Surrogate-model predictions

[ML-estimated DFT-HSE06] monoclinic HfO2 [P21/c], As-on-Hf substitution complexed with an In-on-Hf substitution (AsHf–InHf) (remark: shallow levels aren't counted): trap level Et − Ev (2-/0) = 3.49 eV